Estimates for ideal, clean interfaces

formula & functional & remark & W$_{sep}$ [J/m²] \\
\hline
CrB$_4$(101)/RbF(100) & ML-predicted r²SCAN+rVV10 & this method failed a lab check: work of separation & 0.44 \\
C2/m TaSb2(001) on Cmcm Pd3S(001) & ML-predicted r²SCAN+rVV10 & - & 3.1 \\
Ir$_3$Si(110)/SnO(001) & ML-predicted r²SCAN+rVV10 & this method failed a lab check: work of separation & 2.51 \\
Cu$_3$Au(111) on B-terminated HfB$_2$(0001) & ML-predicted r²SCAN+rVV10 & this method has passed no lab check, and failed one on pairs that react & 3.61 \\
Ga(111)/LaMg(100) & ML-predicted r²SCAN+rVV10 & - & 2.72 \\
PdSb$_2$(111)/In(101) & ML-predicted r²SCAN+rVV10 & - & 2.02 \\
Pt(001) on VC(110) & ML-predicted r²SCAN+rVV10 & this method has passed no lab check, and failed one on pairs that react & 4.73 \\
HoTl(100)/Al(110) & ML-predicted r²SCAN+rVV10 & - & 2.45 \\
NiB(111)/Ca$_2$Si(001) & ML-predicted r²SCAN+rVV10 & this method failed a lab check: work of separation & 2.01 \\
AlB$_2$(10-11)/ZnWO$_4$(110) & ML-predicted r²SCAN+rVV10 & this method failed a lab check: work of separation & 1.43 \\
Be(0001)/BaMg$_2$As$_2$(10-11) & ML-predicted r²SCAN+rVV10 & this method failed a lab check: work of separation & 0.88 \\
WC(10-10)/Ti$_2$AlN(0001) & ML-predicted r²SCAN+rVV10 & - & 6.49 \\
Fm-3m TaN(100) on Fd-3m TiW(100) [bcc (100)] & ML-predicted r²SCAN+rVV10 & - & 5.64 \\
CuSe$_2$(001)/CaO(100) & ML-predicted r²SCAN+rVV10 & this method failed a lab check: work of separation & 0.53 \\
Fm-3m LaH2(110) on Fm-3m VN(100) & ML-predicted r²SCAN+rVV10 & - & 1.61 \\
Ti$_2$AlC(0001)/CaMg$_2$N$_2$(0001) & ML-predicted r²SCAN+rVV10 & this method failed a lab check: work of separation & 1.32 \\